According to ML-DFT-r2SCAN, trigonal AlHf29N2Ni35Y7 (space group P-3m1, trigonal) has an estimated band gap of 0.00 eV.
According to ML-r²SCAN+rVV10, amorphous As37Sb16Te47 (remark: a learned potential made the glass) has a Young's modulus of 21.1 GPa.
At the ML-G0W0 with spin-orbit coupling level, orthorhombic Be2O2SZn (space group Imm2, orthorhombic) shows an estimated band gap of 5.47 eV.
At the ML-r²SCANh level, orthorhombic BaFe2O4 (space group Pca21, orthorhombic) shows an electronic permittivity of 3.87.